Estimated by a model fitted to DFT

a MgPd(111) (Pm-3m)/Hf5Te4(110) (I4/m) stack was studied in surrogate r2SCAN+rVV10, where its work of separation equals 1.74 J/m².
Within surrogate r2SCAN+rVV10, Fd-3m YPt2(110) on Ibam V6Si5(011) is found to have a work of separation of 3.58 J/m².